These calculated values have been blurred a little, so none is exact.

This section concerns tetragonal InGaAs2(100) [zincblende (110)]/β-ThCl4(101), whose valence band lineup (InGaAs2 measured from ThCl4) in approximate r2SCAN+rVV10 with HSE06 band edges is 3.01 eV.
Evaluating the valence band lineup (BaBiO3 measured from RuSb2) for C2/m BaBiO3(010) on Pnnm RuSb2(110) with approximate r2SCAN+rVV10 with HSE06 band edges gives about 0.11 eV.
We consider orthorhombic AlGaN2(100) [wurtzite (11-20)]/Ruddlesden-Popper Ca3Ti2O7(110), for which the approximate r2SCAN+rVV10 with HSE06 band edges valence band lineup (AlGaN2 measured from Ca3Ti2O7) is 1.4 eV.
Our approximate r2SCAN+rVV10 with HSE06 band edges estimate of the valence band lineup (AgAlO2 measured from ScAlN2) for P63/mmc AgAlO2(11-20) on Pmc21 ScAlN2(100) [wurtzite (11-20)] is -0.53 eV.
The approximate r2SCAN+rVV10 with HSE06 band edges functional places the valence band lineup (Cu2O measured from KPrS2) for cuprite Cu2O(110)/rhombohedral KPrS2(10-14) (remark: 4f levels left out) at 0.96 eV.
Approximate r2SCAN+rVV10 with HSE06 band edges puts the valence band lineup (Cs2PtCl6 measured from MoTe2) for Fm-3m Cs2PtCl6(111) on P63/mmc MoTe2(0001) at -2.5 eV.
As for P4/nmm LaOCl(001) on P42/m PdS(001), the valence band lineup (LaOCl measured from PdS) with approximate r2SCAN+rVV10 with HSE06 band edges comes out at about -2.2 eV.
For the valence band lineup (Ge4As2Te7 measured from SnSb2Te4) of rhombohedral Ge4As2Te7(0001)/rhombohedral SnSb2Te4(0001), approximate r2SCAN+rVV10 with HSE06 band edges yields about 0.2 eV.
For tetragonal CuGaTe2(110)/monoclinic As2Se3(010), approximate r2SCAN+rVV10 with HSE06 band edges gives the valence band lineup (CuGaTe2 measured from As2Se3) as about 1.16 eV.
For a system consisting of Cmcm Sr2Ta2O7(010) on F-43m ZnSe(110), the approximate r2SCAN+rVV10 with HSE06 band edges valence band lineup (Sr2Ta2O7 measured from ZnSe) is -2.2 eV.
Checked the approximate r2SCAN+rVV10 with HSE06 band edges valence band lineup (La2SiO5 measured from SiO2) for X1-La2SiO5(100)/trigonal SiO2(01-11) and got about 2.1 eV.
